README: all listed values are machine-learned estimates of what the stated method would give and should not be cited as calculations or measurements. Some random noise has been added.

The dopant segregation energy (best interface site relative to the semiconductor interior, negative if the interface is preferred) that ML-predicted DFT (r2SCAN) assigns to a substitutional As atom at the plane of contact between TiPt3 (relaxed from COD 1539263) and Si (110) (remark: an idealized interface) is -0.7 eV.
For an interface between a-Ho0.7Si0.3O1.41N0.16 and Ge (100) containing one O atom in an interstitial position (remark: an idealized interface; a learned potential made the glass), we find the ML-predicted DFT (r2SCAN) interfacial dopant segregation energy to be -1.17 eV.
With exchange and correlation described by ML-predicted DFT (r2SCAN), the bulk-to-interface transfer energy (dopant energy at the best interface site minus that in the semiconductor) for interstitial O at the a-Ti0.8Zr0.2O2/Ge (100) interface (remark: an idealized interface; a learned potential made the glass) is -1.46 eV.
The table lists the ML-predicted DFT (r2SCAN) best-site segregation energy (interface minus semiconductor interior) for S on a host lattice site where Lu3Si5 (AlB2 type with ordered vacancies) meets Ge (100) (remark: an idealized interface) as -3.32 eV.
Question: For S at an interstitial site at the interface between LaPd3 and Si (100) (remark: an idealized interface), what is the segregation energy (minimum dopant energy over interface sites minus its energy within the semiconductor) in ML-predicted DFT (r2SCAN)? Answer: about -2.59 eV.
ML-predicted DFT (r2SCAN) best-site segregation energy (interface minus semiconductor interior) for Sc at an interstitial site at the Lu3Si5 (AlB2 type with ordered vacancies)/Ge (110) interface (remark: an idealized interface): about -1.5 eV.
For Ti3Au on Si (100) with an extra Fe atom between lattice sites at the interface (remark: an idealized interface), we find the ML-predicted DFT (r2SCAN) interfacial segregation energy (energy at the preferred interface site, taking the semiconductor interior as zero) to be -3.3 eV.
The dopant segregation energy (best interface site relative to the semiconductor interior, negative if the interface is preferred) that ML-predicted DFT (r2SCAN) assigns to one Cu atom in an interstitial position at an interface site in the a-ErLaO3/Si (100) stack (remark: an idealized interface; a learned potential made the glass) is about -0.9 eV.
ML-predicted DFT (r2SCAN) puts the segregation energy per dopant atom for an interface between Ta2AlC and Si (111) containing substitutional P on the Si site (remark: an idealized interface) at -1.28 eV.
ML-predicted DFT (r2SCAN) puts the segregation energy per atom (most stable interface position minus a position inside the semiconductor) for the Mo interstitial at the interface that SiGe3 (001) forms with a-ZrO1.71N0.19 (remark: an idealized interface; a learned potential made the glass) at -1.0 eV.
What does ML-predicted DFT (r2SCAN) give for the bulk-to-interface transfer energy (dopant energy at the best interface site minus that in the semiconductor) of As on a host lattice site at an interface site in the Zr5Te4/Si (110) stack (remark: an idealized interface)? about -1.1 eV.
The ML-predicted DFT (r2SCAN) result for the segregation energy (minimum dopant energy over interface sites minus its energy within the semiconductor) of As occupying one Si site at the buried interface of W (bcc)-covered Si (110) (remark: an idealized interface) is about -1.0 eV.
System: the Zr interstitial at the interface of Rh2Sb on Si (100) (remark: an idealized interface); functional: ML-predicted DFT (r2SCAN); energy of segregation (dopant at the optimal interface site minus dopant in the semiconductor): -2.5 eV.
In ML-predicted DFT (r2SCAN), the segregation energy per dopant atom associated with the S interstitial at the interface of Cu on SiGe (110) (remark: an idealized interface) is about -1.9 eV.
The predicted interfacial segregation energy (energy at the preferred interface site, taking the semiconductor interior as zero) for one Sn atom in place of a host Si atom at the Si (110) face beneath a layer of ScGe (remark: an idealized interface), using ML-predicted DFT (r2SCAN), is about -0.90 eV.
The table lists the ML-predicted DFT (r2SCAN) interface segregation energy for Sb at a site normally held by Si at the interface that SiGe (100) forms with Mo2C (remark: an idealized interface) as about -0.9 eV.
